# Output of a DFT surrogate for materials that may not exist

[ML-r2SCAN meta-GGA] Ba4Au3Ga in Pmm2: resistivity times mean free path along best axis = 18.6 ×10⁻¹⁶ Ω m²
[ML-r2SCAN+rVV10 shifted to the HSE06 gap] C19H16FeOSe in P1, triclinic: onset of direct absorption at 1 per μm = 3.72 eV
[ML-r2SCAN meta-GGA] RbHTeO4 in P21/c, monoclinic: electron density of states mass = 0.61 m_e
[ML-r2SCAN meta-GGA] Ti3Mn2Ga in P4/mmm, tetragonal: sunlight absorbed by an opaque piece = 43.7 %
[ML-r2SCAN meta-GGA] Cs4Sr3Cl10 in I4/mmm: r2SCAN gap without the coupling = 5.75 eV
[ML-r2SCAN+SOC] NaTlCr2O8 in P-3, trigonal: r2SCAN gap with the coupling = 2.39 eV
[ML-r2SCAN+rVV10] Rb2SnF6 (rubidium hexafluorostannate(IV)) in P21/c, monoclinic: formation energy with spin-orbit coupling = -3.00 eV/atom
[ML-r2SCAN+U] CeIrF6 in R-3m, rhombohedral: hole density of states mass = 30.2 m_e